Estimates from a network trained on simulations for known or invented materials (not simulated directly).

At the ML-r²SCAN+rVV10 level, monoclinic Tl4CeS4 (C2/m, #12) shows a valence-band hole effective mass of 1.10 m₀.
At the ML-DD-RSH-CAM with spin-orbit coupling level, TeCaSe2 (Pmc21) shows a predicted energy band gap of 0.98 eV.
According to ML-r²SCAN, the NbRu–HfSiO4 interface (remark: a learned potential made the glass; this method failed a lab check) has an EWF of 4.25 eV.
At the ML-r²SCAN level, cubic HoIn2 (Fd-3m, #227) shows an elastic shear modulus of 36.9 GPa.